# Learned estimates of DFT results for materials that may not exist (not first-principles results)

Y3NbO7 (space group #20) by ML-r2SCAN -> lattice contribution to the thermal conductivity at room temperature (directional average, single isotope per element, r2SCAN + BTE) 2.38 W/mK
Na2SnTeO6 (space group #34), T = 300 K by ML-r2SCAN -> k_L (no isotope scattering) 4.3 W/mK
BiAl3Te6 (space group #11) by ML-r²SCAN+rVV10 -> lattice contribution to the thermal conductivity at room temperature (directional average, single isotope per element, r2SCAN + BTE) 0.69 W/mK
K3La2PuS6 (space group #12) by ML-r²SCAN+rVV10 -> lattice contribution to the thermal conductivity at room temperature (directional average, single isotope per element, r2SCAN + BTE) 2.98 W/mK
Ba2SrO3 (space group #71), T = 300 K by ML-r2SCAN -> k_L (no isotope scattering) 2.76 W/mK
Al4In3AgHg3Te13Se (space group #82) by ML-r²SCAN+rVV10 -> lattice contribution to the thermal conductivity at room temperature (directional average, single isotope per element, r2SCAN + BTE) 0.96 W/mK
Ca3TeO6 (tricalcium tellurate) (space group #148) by ML-r2SCAN -> lattice contribution to the thermal conductivity at room temperature (directional average, single isotope per element, r2SCAN + BTE) 9.2 W/mK
Ca2Sc2O5 (space group #11), T = 300 K by ML-r2SCAN -> k_L (no isotope scattering) 6.0 W/mK
Mo2Hf4O7(AsO4)4 (space group P-1), at 300 K by ML-r²SCAN+U -> k_L (no isotope scattering) 1.67 W/mK
CuAl3O5 (space group #11) by ML-r2SCAN -> lattice contribution to the thermal conductivity at room temperature (directional average, single isotope per element, r2SCAN + BTE) 21.7 W/mK
ordered K0.25Rb1.75As2Pt (space group #63), T = 300 K by ML-r²SCAN+rVV10 -> k_L (no isotope scattering) 0.44 W/mK
ZrTaV2O6 (space group #1), T = 300 K by ML-r²SCAN+U -> k_L (no isotope scattering) 9.9 W/mK
Ba2Ca4SnO8 (space group #225) by ML-r2SCAN -> lattice contribution to the thermal conductivity at room temperature (directional average, single isotope per element, r2SCAN + BTE) 3.8 W/mK
Na5Hf2F13 (space group #12) by ML-r2SCAN -> lattice contribution to the thermal conductivity at room temperature (directional average, single isotope per element, r2SCAN + BTE) 1.25 W/mK
Zn12WS7O28 (space group #11), T = 300 K by ML-r2SCAN -> k_L (no isotope scattering) 1.26 W/mK
Ta2VN5 (space group #11), T = 300 K by ML-r2SCAN -> k_L (no isotope scattering) 8.7 W/mK